All values below are estimates from a machine-learned model of what the named method would give, not calculations or measurements. Some random noise has been added.

According to surrogate r2SCAN, the relaxed work of adhesion for Nb(110) on HfO2(210) (polar orthorhombic hafnia structure) with 8.8e14 atoms/cm² of H where the two meet (remark: not checked against measurements) equals 0.92 J/m2.
What does surrogate HSE06 give for the defect-defect binding energy of the nearest-neighbour configuration of interstitial C and one Fe atom in place of a host Ge atom in SiGe (remark: all defects neutral)? 2.0 eV.
For reference, the surrogate r2SCAN work of separation (relaxed, with the impurity staying on whichever surface gives the lower energy) for the Ga(010)/rutile-type TiO2(110) junction incorporating 7.0e14 Cl atoms per square centimetre (remark: not checked against measurements) is 0.6 J/m².
Entry for Na at an interstitial site at the Ti2Pd/Si(110) interface (remark: an idealized interface): surrogate r2SCAN interface segregation energy (lowest-energy interface site minus semiconductor bulk site) = -1.91 eV.
With surrogate r2SCAN, the interfacial work of separation for In(101) on tetragonal zirconia-type HfO2(101) with Cl at a dose of 1.3e15 cm^-2 between them (remark: not checked against measurements) is about 0.0 J/m2.
The surrogate r2SCAN prediction for the separation energy per unit area (after relaxation, impurity kept on the side that minimizes the energy) of a layer of Cu(111) on a substrate of Sr-ended SrMoO3(001) (cubic perovskite structure) with 12.7 B atoms per square nanometre sandwiched between them (remark: not checked against measurements) is 1.5 J/m².
The minimum segregation energy (interface minus semiconductor interior, at the most favourable site) for one W atom in an interstitial position at the plane of contact between In and Si(110) (remark: an idealized interface), according to surrogate r2SCAN, is about -1.2 eV.
Next is the H_i defect at the interface between amorphous Sc0.9Al0.1O1.5 and Si(001) (remark: an idealized interface; a learned potential made the glass), where surrogate r2SCAN puts the bulk-to-interface transfer energy (dopant energy at the best interface site minus that in the semiconductor) at -0.27 eV.
With surrogate r2SCAN, the dopant segregation energy (positive if the dopant prefers the semiconductor interior to every interface site) for interstitial O sitting between the Ga film and the Si(110) surface (remark: an idealized interface) is about -0.35 eV.
The predicted film-substrate work of separation (including relaxation, with the impurity remaining on the surface where it is more stable) for an interface holding Mn at a dose of 8.4e14 cm^-2 between Sn(100) and tugarinovite-type MoO2(010) (remark: not checked against measurements), using surrogate r2SCAN, is 0.7 J/m2.
At the surrogate HSE06 level, the binding energy (separated minus paired, all defects neutral) for the Br_Si substitutional defect and H substituting for Si on neighbouring sites in silicon is 3.5 eV.
As for the H-on-O substitution and Co at an interstitial site in adjacent positions in the polar orthorhombic HfO2 lattice, the defect-pair binding energy (all species neutral, positive for attraction) with surrogate HSE06 comes out at 2.9 eV.
Q: What is the surrogate r2SCAN minimum segregation energy (interface minus semiconductor interior, at the most favourable site) for an interface between AuSn and Si(001) containing an interstitial S atom (remark: an idealized interface)? A: about -3.8 eV.
This section concerns N occupying one O site with one Zn atom in place of a host Sc atom as its nearest neighbour in Sc2O3 (Ia-3), whose neutral-state binding energy in surrogate HSE06 is 0.08 eV.
